a-Si₀.₈Be₀.₂O₁.₈ on top of InGaAs₂ / ML-r2SCAN with hybrid band edges (remark: a learned potential made the glass; this method failed a lab check) / conduction-band offset (insulator minus the semiconductor) 4.7 eV